## CuNb36Si23 (Pmm2, orthorhombic)
ML-DFT (r2SCAN) results
bulk elastic modulus: 202 GPa

## Na2S3Th (Cmc21, orthorhombic)
ML-r²SCAN+rVV10 results
bulk elastic modulus: 38.6 GPa

## PtCu4Zn4 (I4/mmm)
ML-DFT (r2SCAN) results
bulk elastic modulus: 149 GPa

## B90Hf44Sc (Cmmm, orthorhombic)
ML-DFT (r2SCAN) results
bulk elastic modulus: 254 GPa

## CaGeSc (I4/mmm, tetragonal)
ML-DFT (r2SCAN) results
bulk elastic modulus: 56 GPa

## Ba9In9O47Sr7W7 (P21, monoclinic)
ML-r²SCAN+U results
bulk elastic modulus: 149 GPa

## Ra2Cu3O5 (Cmmm)
ML-r²SCAN+U results
bulk elastic modulus: 96 GPa

## Ga2In10MgPt6Sn5 (P4/mmm, tetragonal)
ML-DFT (r2SCAN) results
bulk elastic modulus: 86 GPa

## B4Co3V (Pm, monoclinic)
ML-DFT (r2SCAN) results
bulk elastic modulus: 303 GPa

## GeTe3Y (R-3, rhombohedral)
ML-r²SCAN+rVV10 results
bulk elastic modulus: 23.4 GPa

## Sc4Ir2Pt (R-3m)
ML-DFT (r2SCAN) results
bulk elastic modulus: 136 GPa

## Ge6Sc2Si4Sr5 (I4/mmm, tetragonal)
ML-DFT (PBEsol) results
bulk elastic modulus: 56 GPa

## CuO6WY (Pna21, orthorhombic)
ML-r²SCAN+U results
bulk elastic modulus: 151 GPa

## GeSe8Zn6 (Imm2, orthorhombic)
ML-r²SCAN+rVV10 results
bulk elastic modulus: 56 GPa

## Y2CuSb4 (C2/m)
ML-r²SCAN+rVV10 results
bulk elastic modulus: 69 GPa

## Ga2NiSb3 (P4/mmm, tetragonal)
ML-r²SCAN+rVV10 results
bulk elastic modulus: 70 GPa